Estimates for ideal, clean interfaces

At the ML-predicted r²SCAN+rVV10 level, Fd-3m YPt₂ (100)/Fdd2 Y₃Ge₅ (010) shows an ideal work of separation of 2.38 J m⁻².
According to ML-predicted r²SCAN+rVV10, Pnnm FeAs2(101) on Pbca PdSe2(001) has an ideal work of separation of 1.52 J m⁻².
According to ML-predicted r²SCAN+rVV10, a film of Al₃Sc (111) on NiSi₂ (111) (fluorite type) (remark: this method has passed no lab check, and failed one on pairs that react) has an ideal work of separation of 2.16 J m⁻².
At the ML-predicted r²SCAN+rVV10 level, Pm-3n V3Si(100) on Fd-3m HfMo2(100) shows an ideal work of separation of 5.04 J m⁻².
According to ML-predicted r²SCAN+rVV10, Fm-3m LaSb (100)/Pm-3m Pd₃Sn (100) has an ideal work of separation of 2.44 J m⁻².
According to ML-predicted r²SCAN+rVV10, Cmce Ga(111) on P63/mmc Ru(0001) has an ideal work of separation of 3.64 J m⁻².
At the ML-predicted r²SCAN+rVV10 level, Fd-3m Bi₂Ru₂O₇ (111)/P-3m1 CaMg₂As₂ (0001) (remark: this method failed a lab check: work of separation) shows an ideal work of separation of 1.75 J m⁻².
According to ML-predicted r²SCAN+rVV10, P6₃/mmc La (0001)/Pnma PtSi (011) has an ideal work of separation of 3.02 J m⁻².